Compound & Symmetry & Theory & Vibrational free energy (600 K) [meV/atom] \\
\hline
Co$_3$MnO$_8$ & P6$_3$mc, #186 & ML-r²SCAN+U & 7 \\
La₄TbTi₂NiO₁₂ & #2 & ML-r²SCAN+U & -75 \\